# Neural-network predictions

ML-r2SCAN+U+rVV10 shifted to the HSE06 gap predicts that the thallium iron ruthenium bromide Tl9Fe5Ru2Br27 (C2/m, No. 12) has a photovoltaic efficiency limit of a 0.5 μm film from direct optical transitions of 18.4 %.
ML-r2SCAN+rVV10 shifted to the HSE06 gap gives Br3Ce4ClS3Se (I4/mmm, No. 139) a photovoltaic efficiency limit of a 0.5 μm film from direct optical transitions of 2.7 %.
ML-r2SCAN+rVV10 shifted to the HSE06 gap predicts that ordered Na1.5Li1.5Sr2PaTe6 (F222, No. 22) has a photovoltaic efficiency limit of a 0.5 μm film from direct optical transitions of 21.9 %.
ML-r2SCAN shifted to the HSE06 gap gives Al2K3O6Y (Pnma, No. 62) a photovoltaic efficiency limit of a 0.5 μm film from direct optical transitions of 0.0 %.
ML-r2SCAN+rVV10 shifted to the HSE06 gap gives ThBiCl4F3 (P1) a photovoltaic efficiency limit of a 0.5 μm film from direct optical transitions of 0.0 %.
ML-r2SCAN shifted to the HSE06 gap gives As2HfO8Sn (P1, No. 1) a photovoltaic efficiency limit of a 0.5 μm film from direct optical transitions of 0.0 %.
ML-r2SCAN+rVV10 shifted to the HSE06 gap predicts that Na3Sr3AlP4 (P63mc) has a photovoltaic efficiency limit of a 0.5 μm film from direct optical transitions of 19.8 %.
ML-r2SCAN+rVV10 shifted to the HSE06 gap gives As21I44K8P7 (P1, No. 1) a photovoltaic efficiency limit of a 0.5 μm film from direct optical transitions of 19.0 %.